Machine-learning estimates, not calculations

hexagonal C(0001)/CaCO₃(0001) stack | ML-r2SCAN+rVV10 (remark: this method failed a lab check: work of separation) | work of separation 0.26 J/m²
I4/mmm VNi3(001) on R-3m RbSmS2(11-20) | ML-r2SCAN+rVV10 (remark: this method failed a lab check: work of separation) | work of separation 1.9 J/m²